All results below come from a machine-learned surrogate that estimates what the named method would give; none is a calculation or measurement. Some random noise has been added.

At the surrogate r²SCAN level, the interfacial segregation energy for the Pd_i defect at the interface that Ge(001) forms with ScPd₂Ga (remark: an idealized interface) is about -2.3 eV.
Using surrogate HSE06, we find that the binding energy of the complex (neutral defects, isolated defects minus complex) for the Ti–Y complex (Ti_i–Y_Sc) in C-type Sc2O3 is 0.2 eV.
Checked the surrogate HSE06 association energy (positive if bound) for neutral pair from neutral constituents for substitutional Al paired with a Ru interstitial in Si-I and got 1.9 eV.
Surrogate HSE06 binding energy (positive if they attract) (between neutral defects) for a defect pair of a substitutional O impurity at the Si site and a substitutional Au impurity at the Si site (OSi–AuSi) in zincblende Si0.5Ge0.5 (ordered alloy phase): 1.13 eV.
Using surrogate r²SCAN, we find that the interfacial dopant segregation energy for an extra vanadium atom between lattice sites at an interface site in the HfH₂/Si(111) stack (remark: an idealized interface) is -2.68 eV.
The surrogate r²SCAN data give the relaxed interfacial work of separation for Mg(0001) on MgO(001) (rock salt structure) with a sheet density of 8.3e14 Cl atoms per cm² where the two meet (remark: not checked against measurements) as 0.3 J m-2.
With surrogate r2SCAN+rVV10, the separation energy per unit area (after relaxation, impurity kept on the side that minimizes the energy) for In(101) on ZrC(110) (rock salt structure) with N at 4.8 atoms per nm² where the two meet (remark: this method has passed no lab check, and failed one on pairs that react) is about 1.1 J m-2.
Density functional theory with surrogate HSE06 puts the association energy (energy released on pairing) for neutral pair from neutral constituents for a boron atom occupying a zirconium lattice site neighboring a missing oxygen atom in baddeleyite (zirconium(IV) oxide) at about 3.31 eV.
Note that the surrogate HSE06 binding energy of the complex for neutral pair from neutral constituents (energy released on pairing) for the complex formed by Ta incorporated on the Zr sublattice and Sc at an interstitial site (Ta_{Zr}–Sc_{i}) in ordered Hf0.5Zr0.5O2 (Pc, an ordered alloy) is 0.39 eV.
Our surrogate HSE06 estimate of the Eb (neutral pair from neutral constituents, energy released on pairing) for a lithium–niobium defect pair (Li_Ge–Nb_Ge) in diamond-cubic germanium is 2.4 eV.
The predicted association energy (> 0 is attractive) for neutral pair from neutral constituents for the Na(i)–In(Hf) center in HfO2 (Pca21, #29), using surrogate HSE06, is about 5.4 eV.
For the E_bind for neutral defects (positive if bound) for the Cu-F pair (CuIn–FO) in bixbyite In2O3, the surrogate HSE06 value is 1.47 eV.
Note that the surrogate HSE06 binding energy (positive if they attract) (between neutral defects) for O at the As position neighboring a W interstitial defect (O_{As}–W_{i}) in B3 aluminium arsenide is 1.18 eV.
Within surrogate HSE06, the binding energy E_b (neutral defects, > 0 is attractive) for C on Si's site next to Zn on Si's site in zinc-blende SiGe (F-43m, an ordered alloy) comes to 0.62 eV.
What does surrogate HSE06 give for the pair binding energy (positive means attraction) for neutral pair from neutral constituents of the vacancy-scandium pair (Va_Si–Sc_Si) in Si (silicon)? 3.01 eV.
The surrogate r²SCAN result for the relaxed separation work (lower of the values for leaving the impurity on the film or on the substrate) of the Mg(0001)/LaB₆(111) (calcium hexaboride structure) stack with 2.5 atoms of F per square nanometre between the layers (remark: not checked against measurements) is 1.0 J m-2.
We report the surrogate r2SCAN+rVV10 relaxed work of adhesion for Hf-terminated HfB₂(0001) (aluminium diboride structure) coated with Al(111), with 3.4e14 Cr atoms per square centimetre at the boundary (remark: this method has passed no lab check, and failed one on pairs that react) as 3.4 J m-2.
